Please note that all values here are machine-learned estimates of the indicated method's results, not actual calculations or measurements. Some random noise has been added.

With ML-estimated r2SCAN meta-GGA, the interfacial segregation energy (energy at the preferred interface site, taking the semiconductor interior as zero) for the N_Si substitutional defect at the junction of Zr2Si (relaxed from COD 2310931) and SiGe(100) (remark: an idealized interface) is about -4.4 eV.
The ML-estimated r2SCAN meta-GGA functional places the relaxed separation energy per unit area for Pt(001) on LiTaO3(10-10) (lithium niobate structure) with N at 1/2 monolayer coverage between them (remark: not checked against measurements) at 0.34 J/m^2.
The pair binding energy (neutral pair from neutral constituents, > 0 is attractive) for the Se$_\text{O}$–Ti$_\text{Sc}$ center in C-type scandium oxide, according to ML-estimated HSE06 hybrid DFT, is about 0.42 eV.
In the case of germanium containing Cl at an interstitial site attached to the vacancy-centred ZnV cluster, the incremental binding energy (separate cluster and interstitial minus the combined complex, all neutral) from ML-estimated HSE06 hybrid DFT is 3.25 eV.
The table lists the ML-estimated HSE06 hybrid DFT complex binding energy for neutral pair from neutral constituents (energy cost of separating the pair) for a vacancy of C next to interstitial Li in 4H-SiC (P63mc) as 1.99 eV.
Applied to TiN(001) on RuSi(110) (caesium chloride structure) with P impurities at 1.0e15 cm⁻² between them (remark: this method has passed no lab check, and failed one on pairs that react), ML-estimated r2SCAN+rVV10 gives the relaxed work of separation (cost per unit area of detaching the film, with the impurity on the more favourable face) as 1.30 J/m^2.
Q: What is the ML-estimated HSE06 hybrid DFT E_bind (neutral pair from neutral constituents, positive means attraction) for the vacancy-Cu pair (V(Ge)–Cu(i)) in diamond-cubic Ge? A: 2.7 eV.
In the ML-estimated HSE06 hybrid DFT description of a P_{O}-S_{O} pair in hexagonal La₂O₃ (No. 164), the E_bind for neutral defects (isolated defects minus complex) is -1.19 eV.
